Estimates for ideal, clean interfaces

Hf3AlN(010)/Sc2Si2O7(010) stack by estimated r²SCAN+rVV10 (remark: this method failed a lab check: work of separation) → ideal work of separation 2.06 J/m^2
PrMg(100)/Sr2Si(001) stack by estimated r²SCAN+rVV10 (remark: this method failed a lab check: work of separation) → ideal work of separation 1.11 J/m^2
SiC(111)A [F-43m]/cubic CdS(110) stack by estimated r²SCAN+rVV10 → ideal work of separation 1.73 J/m^2
KTaO3(110)/Bi2GeO5(110) stack by estimated r²SCAN+rVV10 → ideal work of separation 1.14 J/m^2